{"compound": "a-SiO2/a-HfO2 (oxide layer: 50% Sr + 50% Ti, 3.6×10¹⁴ cations/cm²)", "method": "ML-DFT (r2SCAN)", "remark": "a learned potential made the glass; this method failed a lab check; the HfO2 is largely crystalline", "ΔVth [V]": -0.628}
{"compound": "LaInB2Te3Se3", "space_group": "Pm", "method": "ML-DFT (r2SCAN)", "clamped-ion dielectric permittivity ε(∞)": 7.47}
{"compound": "As4Se3S3", "space_group": "Cm", "method": "ML-r²SCAN+rVV10", "compression modulus [GPa]": 28.8}
{"compound": "Fe2Ir3Pd2", "space_group": "C2/m", "method": "ML-DFT (r2SCAN)", "bare plasma frequency ωpl [eV]": 3.32}